About these data: all values are estimated by a machine-learned model of the named method and are neither calculated nor measured. Some random noise has been added.

For reference, the surrogate HSE06 defect-pair binding energy (all species neutral, positive for attraction) for the Cu_i defect next to a single Be atom replacing Ga in GaN is about 4.15 eV.
In this work, the neutral binding energy (referenced to the two isolated neutral defects, positive if pairing is favoured) for a single Fe interstitial in the first coordination shell of the As_O substitutional defect in quartz-type GeO2 at the surrogate HSE06 level is 3.1 eV.
System: a single Ni interstitial paired with a single Al interstitial at nearest-neighbour distance in zinc-blende CdTe (remark: all defects neutral); functional: surrogate HSE06; defect-defect binding energy: about 1.56 eV.
Here the binding energy (neutral pair relative to its separate neutral parts, positive if bound) for one F atom in place of a host O atom and substitutional vanadium on the Si site on neighbouring sites in SiO2 is given by surrogate HSE06 as 1.9 eV.
The value we adopt for the surrogate HSE06 pair binding energy of the first-neighbour pair formed by Bi substituting for Hf and substitutional Sc on the Zr site in Hf0.5Zr0.5O2 in hafnia's polar orthorhombic form, with Hf and Zr in alternate (001) planes (remark: all defects neutral) is about 4.4 eV.
Surrogate HSE06 predicts the binding energy (neutral pair relative to its separate neutral parts, positive if bound) for an interstitial C atom with substitutional Nb on the Si site as its nearest neighbour in hafnon, HfSiO4 to be about 4.0 eV.
[surrogate HSE06] The neutral binding energy (referenced to the two isolated neutral defects, positive if pairing is favoured) for a complex of the Zr interstitial and an extra Na atom between lattice sites at nearest-neighbour separation in crystalline InGaZnO4, with Ga and Zn ordered in rows is -0.06 eV.
The defect binding energy (pair and separate parts all uncharged, positive means bound) obtained with surrogate HSE06 for vanadium at an interstitial site as a nearest neighbour of an empty O lattice site in BeO is about 1.96 eV.
At the surrogate HSE06 level, the binding energy (separated minus paired, all defects neutral) for the 1NN complex of B occupying one In site with an extra vanadium atom between lattice sites in crystalline InGaZnO4, with Ga and Zn ordered in rows is about 3.1 eV.
Note that the surrogate HSE06 pair binding energy (neutral charge states, negative if unbound) for cubic BN with Zn occupying one B site sitting right next to an extra Li atom between lattice sites is about 5.09 eV.
Within surrogate HSE06, the binding energy (drop in energy from two distant neutral defects to one neutral pair) for a defect pair in bulk 2H-WSe2 with the V_W defect next to Ca occupying one W site comes to 0.2 eV.
In the case of As substituting for O and the Ge-on-Hf substitution on neighbouring sites in HfZrO4 (Pc), the binding energy (neutral pair relative to its separate neutral parts, positive if bound) from surrogate HSE06 is 1.09 eV.
Property: neutral binding energy (referenced to the two isolated neutral defects, positive if pairing is favoured); system: substitutional As on the B site with B at an interstitial site as its nearest neighbour in cubic BN; surrogate HSE06 value: 0.2 eV.
What does surrogate HSE06 give for the neutral binding energy (referenced to the two isolated neutral defects, positive if pairing is favoured) of the Bi_O substitutional defect paired with a single Cu interstitial at nearest-neighbour distance in HfO2 (Pca21)? 3.5 eV.
Evaluating the neutral complex binding energy for a single H interstitial immediately neighbouring F on the Sb sublattice in GaSb (F-43m) with surrogate HSE06 gives 2.0 eV.
